Machine-learning estimates, not calculations

Calculations on I4/mcm Ta2B(001) with a P4/mmm NbIr(100) overlayer with estimated r2SCAN+rVV10 yield a work of separation of 5.82 J/m².
With estimated r2SCAN+rVV10, we obtain for F-43m CuBr(100) with a F-43m ZnS(100) overlayer a work of separation of 1.49 J/m².
Calculations on P-421m BaS3(001) with a Pm-3m VTc(100) overlayer with estimated r2SCAN+rVV10 (remark: this method failed a lab check: work of separation) yield a work of separation of 3.68 J/m².
Calculations on Fm-3m Au(100) with an I4/mmm In(110) overlayer with estimated r2SCAN+rVV10 yield a work of separation of 2.04 J/m².